Estimates, from a fitted model

ML-estimated minimum direct gap [eV]
Al$_{1.92}$Fe$_{0.08}$O$_{3}$ = 4.41
P21/m Sr4Tl3Bi3Se13 = 1.31
Bi0.3Sb1.7S3 = 1.54
BiSeCl = 1.74
K$_{2}$CaSe$_{2}$ = 3.80
La1.1Bi0.9S3 = 1.39
RbLaNb$_{2}$O$_{7}$ = 3.52
K$_{4}$TmPt$_{2}$N$_{5}$ = 1.85
S2Ag2HC2N2F = 3.71
SiPdS$_{3}$ = 2.32
Pnma KSrDySe3 = 3.24
Ga$_{1.87}$Fe$_{0.13}$O$_{3}$ = 4.23
V$_{2}$CoSb$_{2}$O$_{9}$ = 2.15
Pnma BiSF = 2.40
Tl2WO6 = 2.08
ErBi0.02Fe0.98O3 = 2.31
ZnFe$_{1.31}$Ga$_{0.69}$O$_{4}$ = 2.73
Tl(KSe)$_{2}$ = 1.94
Ga3S4 = 3.16